These calculated values have been blurred a little, so none is exact

Compound & Symmetry & System & Functional & Remark & Result \\
\hline
monoclinic hafnium oxide & P2$_1$/c & Lu on the Hf site paired with Mg on the Hf site & approximate DFT-HSE06 & - & complex binding energy (positive = bound) for Lu$_{\mathrm{Hf}}$′ + Mg$_{\mathrm{Hf}}$′′ → (Lu$_{\mathrm{Hf}}$–Mg$_{\mathrm{Hf}}$)′′′ 0.29 eV \\
diamond cubic silicon & - & substitutional C atom paired with an interstitial Na atom & approximate DFT-HSE06 & - & complex binding energy (positive = bound) for C$_{\mathrm{Si}}^{×}$ + Na$_{\mathrm{i}}^{•}$ → (C$_{\mathrm{Si}}$–Na$_{\mathrm{i}}$)$^{•}$ -0.03 eV \\
IGZO (InGaZnO$_4$) & P2/m & Al on the Ga site paired with N on the O site, an ordered alloy & approximate DFT-HSE06 & the host may rearrange around N_O(+2) & complex binding energy (positive = bound) for Al$_{\mathrm{Ga}}^{×}$ + N$_{\mathrm{O}}^{••}$ → (Al$_{\mathrm{Ga}}$–N$_{\mathrm{O}}$)$^{••}$ 0.34 eV \\
monoclinic zirconia & - & Ga on the Zr site paired with Si on the Zr site & approximate DFT-HSE06 & some electrons of Ga_Zr–Si_Zr(-3) may be the host's own; the host may rearrange around Ga_Zr–Si_Zr(-3) & (−/3−) CTL above the VBM 4.4 eV \\